Learned estimates of DFT results for materials that may not exist (not calculations)

| Compound | Space group | Theory | Result |
|---|---|---|---|
| MgAg2GeO2S2 | C2 | ML-r2SCAN | maximum piezoelectric strain constant in shear 20.1 pC/N |
| Zn11Mg5Te12Se4 | P-43m | ML-r2SCAN+rVV10 and r2SCAN | magnitude of the hydrostatic piezoelectric coefficient d_h 0.06 pC/N |